Output of a DFT surrogate for known or invented materials (not first-principles results).

Calculations on gallium tin tantalum oxide (GaSn$_2$TaO$_6$) (space group P$\bar{1}$, triclinic) with ML-HSE06 yield a predicted bandgap energy of 2.59 eV.
Calculations on YAuF6 (space group P422) with ML-r2SCAN yield a predicted bandgap energy of 2.63 eV.
Calculations on tin zinc telluride (SnZn$_3$Te$_4$) (space group Pmn2$_1$, orthorhombic) (T = 300 K) with ML-r2SCAN+rVV10 yield a lattice thermal conductivity without isotope scattering of 3.9 W m⁻¹ K⁻¹.
With ML-r2SCAN, we obtain for AuPd$_5$ intermetallic (space group P$\bar{6}$m2, hexagonal) a shear modulus of 43.9 GPa.
Calculations on the (310) surface of Nb$_3$Bi intermetallic (space group Pm$\bar{3}$n, cubic) with ML-r2SCAN yield an E$_{vac}$ − E$_F$ of 3.89 eV.
With ML-r2SCAN+rVV10, we obtain for a film of ferroelectric orthorhombic ZrO$_2$(100) on Bi$_2$Ti$_4$O$_{11}$(100) (remark: this method failed a lab check) a work of separation of 0.98 J/m².
With ML-r2SCAN, we obtain for the (22$\bar{1}$) surface of MgAlSiP$_3$ (space group C2, monoclinic) a valence band maximum below the vacuum level of 5.63 eV.
With ML-r2SCAN, we obtain for Na$_2$IrGe$_2$O$_7$ (space group P$\bar{1}$, triclinic) (remark: without LO-TO splitting) an ω$_{max}$(Γ) of 850 cm-1.
Calculations on V on top of a-HfSiO$_4$ with ML-r2SCAN (remark: a learned potential made the glass) yield an unrelaxed work of separation of 2.49 J/m².
Calculations on hafnium niobium aluminum carbide (Hf$_2$Nb$_4$Al$_3$C$_3$) (space group C2/c, monoclinic) with ML-r2SCAN yield a predicted bandgap energy of 0.00 eV.
Calculations on the (201) surface of strontium magnesium cobalt nitride (SrMgCoN$_2$) (space group C2/m, monoclinic) with ML-r2SCAN yield a specific surface energy of 0.78 J/m².
Calculations on the (100) surface of C$_6$H$_4$AgNO$_2$ (space group P2$_1$/c, monoclinic) with ML-r2SCAN+rVV10 yield a valence band maximum below the vacuum level of 5.05 eV.